Machine-learning estimates, not calculations

tetragonal BaTiO₃ (110) on a cubic BaSnO₃ (100) substrate; estimated r2SCAN+rVV10; work per unit area to separate the interface into two free surfaces: 1.87 J/m^2
R3m NiS(11-20) on P-3m1 La2O3(01-11); estimated r2SCAN+rVV10 (remark: this method failed a lab check: work of separation); work per unit area to separate the interface into two free surfaces: 0.89 J/m^2
cubic CoSi₂ (111) on an orthorhombic Y₃TaO₇ (110) substrate; estimated r2SCAN+rVV10 (remark: this method failed a lab check: work of separation); work per unit area to separate the interface into two free surfaces: 2.14 J/m^2
hexagonal MoP (10-11) on a rhombohedral MoB₂ (10-14) substrate; estimated r2SCAN+rVV10; work per unit area to separate the interface into two free surfaces: 3.25 J/m^2
SiO₂ (101) [P4₁2₁2] on a cubic C (111) substrate; estimated r2SCAN+rVV10; work per unit area to separate the interface into two free surfaces: 2.45 J/m^2
hexagonal Co (0001) on a cubic K (110) substrate; estimated r2SCAN+rVV10; work per unit area to separate the interface into two free surfaces: 1.07 J/m^2
orthorhombic SrRuO₃ (100) on a cubic BaF₂ (110) substrate; estimated r2SCAN+rVV10 (remark: this method failed a lab check: work of separation); work per unit area to separate the interface into two free surfaces: 0.72 J/m^2
Fm-3m SnF3(100) on F-43m ScNiSb(100); estimated r2SCAN+rVV10; work per unit area to separate the interface into two free surfaces: 0.91 J/m^2
orthorhombic KAuO₂ (001) on a rhombohedral RbHoS₂ (0001) substrate; estimated r2SCAN+rVV10; work per unit area to separate the interface into two free surfaces: 0.44 J/m^2
P4/mbm Nb3B2(100) on C2/m Gd3BiO3(001); estimated r2SCAN+rVV10 (remark: this method failed a lab check: work of separation); work per unit area to separate the interface into two free surfaces: 2.18 J/m^2
P63/mmc Li3As(10-10) on P-3c1 Mg4Ta2O9(0001); estimated r2SCAN+rVV10; work per unit area to separate the interface into two free surfaces: 1.04 J/m^2
tetragonal ScVO₄ (100) on a cubic Ge (111) substrate; estimated r2SCAN+rVV10; work per unit area to separate the interface into two free surfaces: 0.84 J/m^2
cubic TiC (100) on a cubic Ti₂C (111) substrate; estimated r2SCAN+rVV10; work per unit area to separate the interface into two free surfaces: 4.37 J/m^2
cubic NbN (100) on a cubic NdCd (100) substrate; estimated r2SCAN+rVV10; work per unit area to separate the interface into two free surfaces: 1.93 J/m^2
hexagonal AuSn (10-10) on a tetragonal V₅Si₃ (110) substrate; estimated r2SCAN+rVV10; work per unit area to separate the interface into two free surfaces: 2.7 J/m^2
Cmcm Hf3AlN(021) on Cmcm Zr3AlN(021); estimated r2SCAN+rVV10; work per unit area to separate the interface into two free surfaces: 4.81 J/m^2
cubic Ir (110) on a hexagonal Hf (10-10) substrate; estimated r2SCAN+rVV10; work per unit area to separate the interface into two free surfaces: 6.35 J/m^2
cubic LaNi₂ (100) on a tetragonal In (101) substrate; estimated r2SCAN+rVV10; work per unit area to separate the interface into two free surfaces: 2.36 J/m^2
LaAlO₃ (10−10) covered by Ca (001); estimated r2SCAN+rVV10 (remark: this method failed a lab check: a work of adhesion's change between two substrates); reversible work per unit area to separate the interface into two free surfaces: 1.13 J/m^2
P6/mmm ThNi2(0001) on F-43m ZnSe(111)A; estimated r2SCAN+rVV10 (remark: this method failed a lab check: work of separation); work per unit area to separate the interface into two free surfaces: 1.7 J/m^2
Fd-3m MgCu2(110) on Fm-3m Al(110); estimated r2SCAN+rVV10; work per unit area to separate the interface into two free surfaces: 3.14 J/m^2
rhombohedral Y₂C (0001) on a cubic YH₂ (110) substrate; estimated r2SCAN+rVV10; work per unit area to separate the interface into two free surfaces: 1.35 J/m^2
cubic ErMg (111) on a cubic BN (110) substrate; estimated r2SCAN+rVV10 (remark: this method failed a lab check: work of separation); work per unit area to separate the interface into two free surfaces: 1.93 J/m^2
β-silicon nitride-type Si₃N₄ (0001) covered by NiAl (110); estimated r2SCAN+rVV10 (remark: this method failed its lab check); reversible work per unit area to separate the interface into two free surfaces: 2.11 J/m^2
orthorhombic CoB (110) on an orthorhombic Cu₂MgSiS₄ (010) substrate; estimated r2SCAN+rVV10 (remark: this method failed a lab check: work of separation); work per unit area to separate the interface into two free surfaces: 1.85 J/m^2
tetragonal InBi (001) on a cubic YPt₂ (100) substrate; estimated r2SCAN+rVV10; work per unit area to separate the interface into two free surfaces: 1.92 J/m^2
TaN (11-20) [P-6m2] on a cubic MgAg (100) substrate; estimated r2SCAN+rVV10; work per unit area to separate the interface into two free surfaces: 2.51 J/m^2
hexagonal La (0001) on a hexagonal AuSn (10-11) substrate; estimated r2SCAN+rVV10; work per unit area to separate the interface into two free surfaces: 2.83 J/m^2
hexagonal Be (0001) on a monoclinic BiScO₃ (010) substrate; estimated r2SCAN+rVV10 (remark: this method failed a lab check: work of separation); work per unit area to separate the interface into two free surfaces: 2.21 J/m^2
Fddd TiSi2(010) on Fm-3m HfO2(111); estimated r2SCAN+rVV10 (remark: this method failed a lab check: work of separation); work per unit area to separate the interface into two free surfaces: 1.11 J/m^2
TiO₂ (101) [I4₁/amd] on an orthorhombic YCrO₃ (110) substrate; estimated r2SCAN+rVV10; work per unit area to separate the interface into two free surfaces: 1.38 J/m^2
tetragonal NbGa₃ (112) on a tetragonal CuAlS₂ (110) substrate; estimated r2SCAN+rVV10 (remark: this method failed a lab check: work of separation); work per unit area to separate the interface into two free surfaces: 1.2 J/m^2